Machine-learning estimates, not calculations

InGaZnO4 (P2/m), P on Zn's site next to interstitial F, an ordered alloy
functional: ML-estimated HSE06
remark: shallow levels aren't counted
transition level for +2/0 relative to the VBM: 2.57 eV

α-Al2O3 (R-3c), 1NN complex of one Si atom in place of a host Al atom with substitutional Fe on the Al site
functional: estimated HSE06
remark: shallow levels aren't counted
thermodynamic -1/-2 level above the valence band: 7.15 eV

baddeleyite-type HfO2, first-neighbour pair formed by W occupying one Hf site and one Cu atom in an interstitial position
functional: estimated HSE06
remark: shallow levels aren't counted
ε(0/-1) − E_V: 4.86 eV

4H-SiC (P63mc), Ge substituting for Si immediately neighbouring Mg occupying one C site
functional: ML-HSE06
remark: shallow levels aren't counted
thermodynamic +1/0 level above the valence band: 1.03 eV

BN (F-43m), first-neighbour pair formed by Ba occupying one B site and one Cl atom in an interstitial position
functional: ML-estimated HSE06
remark: shallow levels aren't counted
+1/0 level, VBM-referenced: 1.46 eV

bixbyite Y2O3, P substituting for Y immediately neighbouring C substituting for O
functional: estimated HSE06
remark: shallow levels aren't counted
thermodynamic +2/0 level above the valence band: 3.02 eV

monoclinic ZrO2 (P21/c), first-neighbour pair formed by the Cr_i defect and Y substituting for Zr
functional: ML-estimated HSE06
remark: shallow levels aren't counted
ε(+3/+2) referenced to the valence band edge: 0.2 eV

ceria (CeO2), Lu substituting for Ce paired with a Se atom occupying an O site
functional: estimated HSE06
remark: shallow levels aren't counted
location of ε(+7/+5) above the valence band edge: 0.44 eV

cubic diamond (C), Ge_C substitution next to interstitial Cu
functional: ML-HSE06
remark: shallow levels aren't counted
transition level for 0/-1 relative to the VBM: 4.21 eV

beta-Si3N4 (P63/m), nearest-neighbour configuration of the V_N defect and substitutional Hf on the Si site
functional: surrogate HSE06
remark: shallow levels aren't counted
-2/-3 charge-state transition energy above the VBM: 5.2 eV

wurtzite GaN (P63mc), nearest-neighbor pair of a lithium interstitial and a Na_Ga substitution
functional: ML-predicted HSE06
remark: shallow levels aren't counted
transition level for 0/-1 relative to the VBM: 0.62 eV

wurtzite AlN (P63mc), single Sn atom replacing Al as a nearest neighbour of the As-on-N substitution
functional: ML-HSE06
remark: shallow levels aren't counted
ε(+1/-1) referenced to the valence band edge: 4.29 eV

MgO (Fm-3m), nearest-neighbour pair of one Zr atom in place of a host Mg atom and the Li interstitial
functional: ML-HSE06
remark: shallow levels aren't counted
transition level above valence band (+3/+2): 4.25 eV

SiGe, ordered as zinc blende (the real alloy is random), As_Si-K_i complex
functional: estimated HSE06
remark: shallow levels aren't counted
E(+2/0) − E_VBM: 0.88 eV

rutile TiO2 (P42/mnm), F_O-C_i pair
functional: ML-predicted HSE06
remark: shallow levels aren't counted
location of ε(+5/+3) above the valence band edge: 2.13 eV

hexagonal La2O3 (P-3m1), Se substituting for O beside As substituting for O
functional: ML-estimated HSE06
remark: shallow levels aren't counted
thermodynamic -1/-2 level above the valence band: 5.3 eV